Estimates, from a fitted model

# ML-estimated lattice thermal conductivity [W/(m K)]; ML-estimated enthalpy of formation from the elements [eV per atom]
Cd$_{3}$FeSeS$_{3}$ is 3.8 -0.68
Fe$_{0.3}$Cr$_{0.7}$Sb$_{2}$ (Pnnm, #58) is 2.8 -0.07
OsSb$_{2}$S is 4.8 -0.31
KFe$_{2}$Se$_{6}$ is 2.0 -0.52
ScAg3 is 3.3 -0.21
GeAg3P7 is 1.7 -0.09
Ti2HGe is 11 -0.61
CaZn$_{2}$Bi$_{2}$ is 1.9 -0.40